Estimated by a model fitted to DFT

1. monoclinic HfO2, Be on the Hf sublattice next to the H interstitial: estimated HSE06 (remark: shallow levels aren't counted) energy of the -1/-3 transition below the conduction band bottom 0.87 eV
2. 3C-SiC in F-43m, substitutional cadmium on the carbon sublattice next to substitutional antimony on the silicon sublattice: ML-HSE06 (remark: shallow levels aren't counted) location of ε(+2/+1) above the valence band edge 0.2 eV
3. diamond-cubic Ge in Fd-3m, Al_Ge substitution next to substitutional In on the Ge sublattice: ML-estimated HSE06 (remark: shallow levels aren't counted) 0/-1 thermodynamic level (from VBM) 0.15 eV
4. monoclinic ZrO2 in P21/c, Mg on Zr's site next to interstitial K: ML-predicted HSE06 binding energy in the neutral charge state 4.29 eV
5. diamond cubic Si in Fd-3m, complex of one Cl atom in an interstitial position and an extra Li atom between lattice sites at nearest-neighbour separation: surrogate HSE06 (remark: shallow levels aren't counted) transition level above valence band (+2/+1) 0.67 eV
6. tetragonal SrTiO3, Re substituting for Ti beside Mg in place of one Ti atom: ML-HSE06 binding energy associated with Mg_Ti(0) + Re_Ti(+3) → Mg_Ti–Re_Ti(+3) 0.12 eV
7. θ-Al2O3, Cl at a site normally held by O and an interstitial C atom on neighbouring sites: ML-HSE06 (remark: shallow levels aren't counted) transition level above valence band (+1/0) 3.99 eV
8. wurtzite GaN, Sc atom occupying a Ga site next to interstitial K: ML-predicted HSE06 binding energy of the pair in charge state +1 0.15 eV
9. InGaZnO4 in P2/m, one P atom in place of a host Zn atom directly beside one F atom in an interstitial position, an ordered alloy: surrogate HSE06 (remark: shallow levels aren't counted) ε(+2/0) above the valence band maximum 2.57 eV
10. rhombohedral LaAlO3, Be on La's site next to Ta on La's site: ML-HSE06 (remark: shallow levels aren't counted) transition level above valence band (-3/-4) 5.3 eV
11. wurtzite AlN, nearest-neighbour pair of C on the N sublattice and the W_Al substitutional defect: surrogate HSE06 binding energy for all-neutral constituents 3.7 eV
12. β-Ga2O3, F_i-Li_i pair: ML-predicted HSE06 (remark: shallow levels aren't counted) +1/0 charge-state transition energy above the VBM 0.85 eV
13. alpha-quartz GeO2, 1NN complex of a vacant Ge site with Sr on the Ge sublattice: ML-predicted HSE06 (remark: shallow levels aren't counted) transition level for -2/-3 relative to the VBM 4.69 eV
14. quartz (SiO2) in P3221, nearest-neighbor pair of substitutional Al on the Si sublattice and Ag on the Si site: surrogate HSE06 (remark: shallow levels aren't counted) E(0/-1) − E_VBM 1.72 eV
15. h-BN, nearest-neighbor pair of a Na_i interstitial and an extra, interstitial hydrogen atom: estimated HSE06 (remark: shallow levels aren't counted) +2/0 level relative to the VBM 1.62 eV
16. In2O3, vacancy-assisted Ba on In sites (with V_In) [-4], bixbyite: surrogate r2SCAN long-range migration barrier 2.39 eV
17. HfZrO4 in Pc, Li_i interstitial beside a Be_i interstitial, an ordered alloy: ML-predicted HSE06 (remark: shallow levels aren't counted) thermodynamic charge transition level (-2/-3) from the valence band 5.43 eV
18. hafnon, HfSiO4, single Sr atom replacing Hf directly beside P on the Si sublattice: ML-predicted HSE06 (remark: shallow levels aren't counted) E(+2/+1) − E_VBM 0.07 eV
19. cuprite Cu2O, Al on Cu's site next to Sn on Cu's site: ML-HSE06 binding energy in the neutral charge state 0.34 eV
20. ZnSe in F-43m, migration of interstitial In, zinc-blende, charge +3: ML-predicted r2SCAN migration barrier 1.29 eV
21. zinc-blende GaAs, one Mg atom in place of a host Ga atom in the first coordination shell of Ga at a site normally held by As: ML-predicted HSE06 binding energy (attraction positive) for Ga_As(+1) + Mg_Ga(-1) → Ga_As–Mg_Ga(0) 0.71 eV